Estimates, from a fitted model

# ML-estimated heat of formation [eV per atom]; ML-estimated modulus of rigidity [GPa]; ML-estimated volume per atom [Å³]; ML-estimated total thermal conductivity [W/mK]
PdAu2 (Fddd) is -0.09 39.0 16.14 191
TiAlSi is -0.54 85 15.07 22.5
Cd₀.₈Ni₀.₂Te₀.₉₂ is -0.42 14.2 30.1 1.07
Mn₂PtFe is -0.28 76 13.72 23.6
PrLuN₂ is -1.80 104 15.18 4.45
KAgS is -0.79 16.1 24.4 1.07
HfZn₆I₃BrN₄ is -0.72 29.0 20.1 1.89
KTl3BF7 is -2.43 8.4 18.13 0.491
CaGaSiO4F is -3.15 66 11.23 4.11
MnLa is -0.01 17.6 25.8 5.3
RbIn₄ is -0.21 13.6 30.9 26.8
TlCrO2 is -1.70 51 13.27 4.63
CsIBr₂ is -1.17 4.81 39.3 0.413
CrTeO₅ (P2₁/m, No. 11) is -1.51 48.8 12.55 6.4
EuCO2 is -2.29 28.9 14.66 3.34
K₂CuCl₄ is -1.65 7.6 26.9 1.24
As₅S₈ (C2/m, No. 12) is -0.18 11.9 23.5 2.01
CrBa₂S₅ is -1.52 19.3 25.1 1.22
Cs₆CaMg₃I₂Cl₁₂ is -2.27 9.9 32.2 0.54
BaMo₈O₁₄ is -2.11 73 11.63 4.47
RbBr0.9Cl0.1 is -2.04 6.6 40.2 1.89
ScSe₂ (Fd3̄m, No. 227) is -1.53 30.8 22.8 2.53
GdO₂ is -3.28 65 13.23 5.3
Ag4PF9 is -1.88 9.5 14.12 0.55